Machine-learning estimates, not calculations

{"compound": "hexagonal beryllium oxide (10-10)/rhombohedral RbTmS2(10-14) junction", "method": "surrogate r2SCAN+rVV10", "work of separation [J/m²]": 0.87}